Throughout this document, values are a machine-learned model's estimates of what the named functional would produce, not calculations or measurements. Some random noise has been added.

We consider an interface between PtGe₂ and Ge (100) containing zinc at an interstitial site (remark: an idealized interface), for which the ML-predicted DFT (r2SCAN) best-site segregation energy (interface minus semiconductor interior) is -2.79 eV.
Next is the cobalt–vacancy complex (CoMo–VMo) in 2H-MoS2 (P63/mmc, #194), where ML-predicted hybrid DFT (HSE06) puts the pairing energy (isolated defects minus complex) for neutral pair from neutral constituents at 0.74 eV.
As for a substitutional selenium atom located at the Ge (110)/ZrVSi (relaxed from COD 9008332) boundary (remark: an idealized interface), the solute segregation energy (energy with the dopant at its preferred interface site less that with it in the semiconductor) with ML-predicted DFT (r2SCAN) comes out at -2.6 eV.
The ML-predicted hybrid DFT (HSE06) value of the complex binding energy (energy released on pairing) for neutral pair from neutral constituents for a defect pair of substitutional Co and substitutional vanadium in Si (silicon) is about 2.3 eV.
We report the ML-predicted DFT (r2SCAN) dopant segregation energy (best interface site relative to the semiconductor interior, negative if the interface is preferred) for one chromium atom in an interstitial position at the interface of Si (111) with an overlayer of Lu₃Si₅ (remark: an idealized interface) as -1.13 eV.
Based on ML-predicted DFT (r2SCAN), the dopant segregation energy (best interface site relative to the semiconductor interior, negative if the interface is preferred) for germanium on the Si sublattice in the interfacial region of ZrSi/Si (110) (remark: an idealized interface) is estimated at 0.2 eV.
With exchange and correlation described by ML-predicted DFT (r2SCAN), the segregation energy (final minus initial energy as the dopant leaves the semiconductor interior for the best interface site) for a single germanium atom replacing Si at the interface between V₃Ge (relaxed from COD 1538974) and Si (111) (remark: an idealized interface) is 0.06 eV.
At the ML-predicted hybrid DFT (HSE06) level, the binding energy Eb (positive means attraction) for neutral pair from neutral constituents for a Co interstitial defect neighboring substitutional Bi on the Ge site in zincblende Si0.5Ge0.5 (chemically ordered alloy) is 0.64 eV.
